Machine-learning estimates for possibly hypothetical materials:

| crystal | method | remark | top zone-centre optical mode [cm-1] |
|---|---|---|---|
| vacancy-ordered double perovskite rubidium hexabromotitanate(IV) | ML-r²SCAN+rVV10 | without LO-TO splitting | 264 |